Machine-learning estimates, not calculations

Compound, Symmetry, Case, Method, Remark, Result
theta-Al2O3, C2/m, Ag occupying one Al site immediately neighbouring a single Cl atom replacing O, ML-HSE06, shallow levels aren't counted, transition level above valence band (0/-1) 1.85 eV
monoclinic HfO2, -, Cd_Hf-Na_Hf pair, estimated HSE06, shallow levels aren't counted, -3/-5 level relative to the VBM 2.42 eV